| compound | symmetry | method | effective mass of holes [m_0] |
|---|---|---|---|
| Li2 S5 Sr2 Zr1 | P-1, triclinic | ML-r²SCAN | 1.0 |
| AcZnIO6 | P312 | ML-r²SCAN | 6 |
| Ir1 O4 Sr1 | P-1, triclinic | ML-r²SCAN | 9 |
| Fr6Na4Li10Ce5S20 | C2/m | ML-r²SCAN | 3.2 |
| Cu1 O5 Sr1 Tm2 | Pnma, orthorhombic | ML-r²SCAN | 17 |
| Br7 S1 V3 | Cm, monoclinic | ML-r²SCAN+U+rVV10 | 6 |
| ordered Ba₀.₅Sr₁.₅InO₃Cl | P-42₁m, tetragonal | ML-r²SCAN+rVV10 | 1.4 |
| NbH₂₀C₂₀N₇O₂ | P6₃mc, hexagonal | ML-r²SCAN+rVV10 | 8 |
| Cs10 Si4 Te3 | P-42m, tetragonal | ML-r²SCAN+rVV10 | 7 |
| Ag1 Gd1 O12 V4 | P2₁/c, monoclinic | ML-r²SCAN | 16 |
| K2 Na1 Np1 Se4 | Pmna, orthorhombic | ML-r²SCAN+rVV10 | 4 |
| CaPu2Cu2F16 | I-4 | ML-r²SCAN | 27 |